Surrogate-model predictions

cubic Rb2PtCl6(100) with a rhombohedral BaGeF6(10-10) overlayer
functional: ML-r2SCAN+rVV10
ideal work of separation: 0.4 J m-2

cubic LaSn3(110) with a cubic Mo3Si(110) overlayer
functional: ML-r2SCAN+rVV10
ideal work of separation: 3.5 J m-2

R-3m MgAl2Se4(0001) on I-42m Ag2BaGeS4(100)
functional: ML-r2SCAN+rVV10
ideal work of separation: 0.2 J m-2

P4/mmm MnPt(101) on I4/mcm CuAl2(110)
functional: ML-r2SCAN+rVV10
ideal work of separation: 3.4 J m-2

L21 Co2FeAl(111) with a hexagonal MgB2(0001) overlayer
functional: ML-r2SCAN+rVV10
ideal work of separation: 4.6 J m-2

pyrite-type RuTe2(100) with a cubic ZrN(100) overlayer
functional: ML-r2SCAN+rVV10
remark: this method failed a lab check: work of separation
ideal work of separation: 1.7 J m-2

cubic PtAl(100) with a rhombohedral Ni3Se2(10-11) overlayer
functional: ML-r2SCAN+rVV10
ideal work of separation: 1.5 J m-2

cubic Ir(100) with a CsCl-type ThTe(100) overlayer
functional: ML-r2SCAN+rVV10
ideal work of separation: 6.2 J m-2

SiC(100) (F-43m) with a CsCl-type NdCd(100) overlayer
functional: ML-r2SCAN+rVV10
remark: this method failed a lab check: work of separation
ideal work of separation: 4.2 J m-2

hexagonal Sr(10-11) with a tetragonal Fe2B(101) overlayer
functional: ML-r2SCAN+rVV10
ideal work of separation: 2 J m-2

cubic PbTe(110) with a tetragonal Hf5Te4(100) overlayer
functional: ML-r2SCAN+rVV10
remark: this method failed a lab check: work of separation
ideal work of separation: 0.4 J m-2

monoclinic NdSe2(100) with a tetragonal LaOCl(001) overlayer
functional: ML-r2SCAN+rVV10
ideal work of separation: 0.8 J m-2

monoclinic BiO2(100) with a hexagonal SrAg5(0001) overlayer
functional: ML-r2SCAN+rVV10
remark: this method failed a lab check: work of separation
ideal work of separation: 2.6 J m-2

P-3m1 Ba3MgNb2O9(11-20) on Pm-3m CsCl(110)
functional: ML-r2SCAN+rVV10
ideal work of separation: 0.8 J m-2

SiO2(101) (I-42d) with a rhombohedral InF3(0001) overlayer
functional: ML-r2SCAN+rVV10
ideal work of separation: 1.9 J m-2

hexagonal MoTe2(0001) with a cubic Rb2SnCl6(111) overlayer
functional: ML-r2SCAN+rVV10
ideal work of separation: 0.3 J m-2